# Values estimated by a neural network for materials that may not exist (not first-principles results)

Bi₂Te₃Po₁₀ [C2/c], (110) surface, from the bulk band edges by ML-DFT-r2SCAN => ionisation energy 4.81 eV
RhSeSi₂ [Cm] by ML-DFT-r2SCAN => unscreened plasma frequency 3.19 eV
monolayer MoS2 on Ti(10-11) by ML-r²SCAN+rVV10 => unrelaxed work of adhesion 3.86 J m⁻²
amorphous tin zinc oxide (Zn/(Sn+Zn) = 0.12) by ML-DFT-r2SCAN (remark: a learned potential made the glass) => ε(0) 14.7